Short answer: ML-estimated highest phonon frequency of tetragonal HfSi₃ (No. 139) is 52 meV.